Source of all values: a machine-learned model estimating the named method's output, not calculations or measurements. Some random noise has been added.

For an interface holding 1.1e15 atoms/cm² of B between Ag (001) and SrO (001) (remark: not checked against measurements), the relaxed adhesion energy (work per area to split the interface, minimized over which surface keeps the impurity) expected from ML-r2SCAN is 1.2 J/m2.
For the (Be(Ge) + Co(i)) complex in diamond-cubic germanium, we find the ML-HSE06 pairing energy for neutral defects (positive means attraction) to be 1.88 eV.
Result for P on N's site next to interstitial Ni in wurtzite AlN (P63mc), ML-HSE06 level, association energy (neutral pair from neutral constituents, isolated defects minus complex): 1.6 eV.
With exchange and correlation described by ML-r2SCAN+rVV10, the relaxed separation work for In (101) on Al-ended Ti2AlN (0001) with Mg at a coverage of 0.86 ML where the two meet (remark: this method has passed no lab check, and failed one on pairs that react) is 1.38 J/m2.
The ML-HSE06 incremental binding energy (separate cluster and interstitial minus the combined complex, all neutral) for the complex formed when a single Ta interstitial joins a vacant site bordered by three Zn in substitutional positions in diamond cubic Si is about 2.1 eV.
The total binding energy (fully separated minus clustered, neutral charge states throughout) that ML-HSE06 assigns to a cluster of one Ga and three N substituted next to a vacancy in α-Ge is 5.28 eV.
The entry for a substitutional N atom at the plane of contact between CrGe (FeSi type) and Si (111) (remark: an idealized interface) records the ML-r2SCAN segregation energy (energy change on moving the dopant from inside the semiconductor to its most stable interface site) as -3.04 eV.
Method: ML-r2SCAN+rVV10; property: relaxed film-substrate work of separation; structure: Li (110) in contact with α-silicon nitride-type Si3N4 (0001) across an interface containing 12.5 atoms/nm² of N (remark: this method failed its lab check); value: 0.9 J/m2.
Within the ML-HSE06 approximation, the incremental interstitial binding energy for a single vanadium interstitial bound to a vacancy decorated with three N on adjacent substitutional sites in diamond cubic Si (Fd-3m) (remark: all defects neutral) takes the value 1.3 eV.
With exchange and correlation described by ML-r2SCAN, the separation energy per unit area (after relaxation, impurity kept on the side that minimizes the energy) for PbWO4 (101) covered first with 5.6 atoms/nm² of F and then with Cr (110) (remark: not checked against measurements) is 0.45 J/m2.
Modelling a vacancy whose nearest neighbours include two Sn and two As in diamond-cubic Ge with ML-HSE06, one finds that the total neutral-cluster binding energy is 4.1 eV.
